Estimated by a model fitted to DFT

{"formula": "Pt(111) on CoSi2(111) (fluorite structure)", "xc": "ML-estimated r²SCAN+rVV10", "remark": "this method has passed no lab check, and failed one on pairs that react", "ideal work of separation (W_sep) [J/m²]": 4.4}
{"formula": "ScN (100) with a Sn (110) overlayer", "xc": "ML-estimated r²SCAN+rVV10", "remark": "this method failed a lab check: work of separation", "separation work [J/m²]": 0.69}
{"formula": "Na (110) with an YNi2 (110) overlayer", "xc": "ML-estimated r²SCAN+rVV10", "separation work [J/m²]": 1.3}
{"formula": "In(101) on ScN(001) (rock salt structure)", "xc": "ML-estimated r²SCAN+rVV10", "remark": "this method failed its lab check", "ideal work of separation (W_sep) [J/m²]": 0.86}
{"formula": "Fd-3m Ge(100) on P4/nmm BiOI(001)", "xc": "ML-estimated r²SCAN+rVV10", "separation work [J/m²]": 0.34}
{"formula": "ScAlN2 (010) [wurtzite (10-10)] with a Ru2B3 (10-12) overlayer", "xc": "ML-estimated r²SCAN+rVV10", "remark": "this method failed a lab check: work of separation", "separation work [J/m²]": 3.14}
{"formula": "CuGaSe2 (110) with a CoPt (001) overlayer", "xc": "ML-estimated r²SCAN+rVV10", "remark": "this method failed a lab check: work of separation", "separation work [J/m²]": 2.38}
{"formula": "MgTe (11-20) with a NdPt2 (110) overlayer", "xc": "ML-estimated r²SCAN+rVV10", "remark": "this method failed a lab check: work of separation", "separation work [J/m²]": 1.37}
{"formula": "SnO2 (110) with a LiPb (01-12) overlayer", "xc": "ML-estimated r²SCAN+rVV10", "remark": "this method failed a lab check: work of separation", "separation work [J/m²]": 1.57}
{"formula": "LuS (100) with a LaSn3 (100) overlayer", "xc": "ML-estimated r²SCAN+rVV10", "separation work [J/m²]": 1.38}
{"formula": "GeSb2Te4 (0001) with an YI3 (0001) overlayer", "xc": "ML-estimated r²SCAN+rVV10", "separation work [J/m²]": 0.23}
{"formula": "BeTe (110) with a HgCdTe2 (100) [zincblende (110)] overlayer", "xc": "ML-estimated r²SCAN+rVV10", "separation work [J/m²]": 0.17}
{"formula": "Pm-3n Cr3Si(111) on P-3m1 HfS2(0001)", "xc": "ML-estimated r²SCAN+rVV10", "remark": "this method failed a lab check: work of separation", "separation work [J/m²]": 1.93}
{"formula": "NdCd (111) with a Zr (0001) overlayer", "xc": "ML-estimated r²SCAN+rVV10", "separation work [J/m²]": 2.72}
{"formula": "P2/c InTaO4(110) on I41/amd HfSiO4(101)", "xc": "ML-estimated r²SCAN+rVV10", "separation work [J/m²]": 1.37}
{"formula": "Ca(001) on PbWO4(101) (scheelite structure)", "xc": "ML-estimated r²SCAN+rVV10", "remark": "this method failed a lab check: a work of adhesion's change between two substrates", "ideal work of separation (W_sep) [J/m²]": 1.19}
{"formula": "cubic CdSe (110) with a Nb3Se4 (10-10) overlayer", "xc": "ML-estimated r²SCAN+rVV10", "remark": "this method failed a lab check: work of separation", "separation work [J/m²]": 0.78}
{"formula": "BaSe3 (101) with a Ba2Bi2O5 (10-1) overlayer", "xc": "ML-estimated r²SCAN+rVV10", "separation work [J/m²]": 0.57}
{"formula": "CuScO2 (11-20) with a cubic LaAlO3 (110) overlayer", "xc": "ML-estimated r²SCAN+rVV10", "separation work [J/m²]": 1.82}
{"formula": "Ti2AlC (0001) with a PdAs2 (111) overlayer", "xc": "ML-estimated r²SCAN+rVV10", "separation work [J/m²]": 4.15}
{"formula": "ZnGeN2 (100) with a PrCd (110) overlayer", "xc": "ML-estimated r²SCAN+rVV10", "remark": "this method failed a lab check: work of separation", "separation work [J/m²]": 2.57}
{"formula": "Ag (001)/LaGaO3 (010) interface", "xc": "ML-estimated r²SCAN+rVV10", "remark": "this method failed a lab check: a work of adhesion's change between two substrates", "ideal work of separation (W_sep) [J/m²]": 1.49}
{"formula": "CoSi2 (111) with an AuSn4 (001) overlayer", "xc": "ML-estimated r²SCAN+rVV10", "separation work [J/m²]": 1.7}
{"formula": "ScPdSb (110) with a La2Hf2O7 (110) overlayer", "xc": "ML-estimated r²SCAN+rVV10", "separation work [J/m²]": 1.01}
{"formula": "Pm-3m ScPd3(100) on C2/m NbAs2(20-1)", "xc": "ML-estimated r²SCAN+rVV10", "separation work [J/m²]": 2.84}
{"formula": "NbAs2 (20-1) with a Nd (0001) overlayer", "xc": "ML-estimated r²SCAN+rVV10", "separation work [J/m²]": 2.93}
{"formula": "P63/mmc WB2(0001) on I4/mmm In(101)", "xc": "ML-estimated r²SCAN+rVV10", "separation work [J/m²]": 2.75}
{"formula": "Pm-3m TiRu(111) on Fm-3m HfB12(100)", "xc": "ML-estimated r²SCAN+rVV10", "separation work [J/m²]": 4.61}
{"formula": "Fm-3m Au(111) on C2/c Ba2ZnO3(001)", "xc": "ML-estimated r²SCAN+rVV10", "remark": "this method failed a lab check: work of separation", "separation work [J/m²]": 0.93}
{"formula": "Cmc21 Rb2Se3(010) on F-43m ZnS(110)", "xc": "ML-estimated r²SCAN+rVV10", "separation work [J/m²]": 0.29}
{"formula": "YCuS2 (100) with a HfTe3 (001) overlayer", "xc": "ML-estimated r²SCAN+rVV10", "remark": "this method failed a lab check: work of separation", "separation work [J/m²]": 0.28}
{"formula": "InGaO3 (0001) with a TiO2 (110) (P42/mnm) overlayer", "xc": "ML-estimated r²SCAN+rVV10", "separation work [J/m²]": 0.63}